These calculated values have been blurred a little, so none is exact

Crystal  System  Functional  Binding energy (positive if they attract) (between neutral defects) [eV]
m-HfO₂  nearest-neighbor Mg(Hf)–Hᵢ pair  approximate HSE06  4.53